CuPd₃S₄ [#69] was studied in ML-r2SCAN+U, where its magnitude of the spin polarization at the Fermi level equals 7.3 %.
Within ML-r2SCAN shifted to the HSE06 gap, F₃₂Hg₃PbTl₈ [#107] is found to have a static index of refraction (electronic only) of 1.69.